WHg4Ru [F-43m]; ML-r2SCAN; stiffness coefficient c12: 79 GPa
La3PdAl3Sn2 [P-62m]; ML-r2SCAN; stiffness coefficient c12: 55 GPa
Mo2SO6 [P-31m]; ML-r²SCAN+U; stiffness coefficient c12: 140 GPa
Ta2Co3Te8Rh3 [P-43m]; ML-r²SCAN+rVV10; stiffness coefficient c12: 29 GPa
Ba3LuZr2Ru5PtO21 [P2_1/c]; ML-r2SCAN; stiffness coefficient c12: 93 GPa
Mg3Si2As4 [C2/c]; ML-r²SCAN+rVV10; stiffness coefficient c12: 36 GPa
Sr3LaB24 [Cmmm]; ML-r2SCAN; stiffness coefficient c12: 17 GPa
Rb3(B12H12)Cl [R-3m]; ML-r2SCAN; stiffness coefficient c12: 9 GPa
CaLa4CuGeRu3 [Pnma]; ML-r2SCAN; stiffness coefficient c12: 49 GPa
LiCaMn2(HPO4)2(PO4) [C2/c]; ML-r²SCAN+U; stiffness coefficient c12: 62 GPa
MgPt6S8 [R-3]; ML-r2SCAN; stiffness coefficient c12: 69 GPa
NbW2TaS8 [Pmm2]; ML-r²SCAN+rVV10; stiffness coefficient c12: 37 GPa
CoIr [P4/mmm]; ML-r2SCAN; stiffness coefficient c12: 130 GPa
V8Mn2Ni [C2/m]; ML-r2SCAN; stiffness coefficient c12: 93 GPa
ScSiIn [P6_3/mmc]; ML-r2SCAN; stiffness coefficient c12: 65 GPa
Ca5Ga3Cu2Si2Ag3 [C2/m]; ML-r2SCAN; stiffness coefficient c12: 38 GPa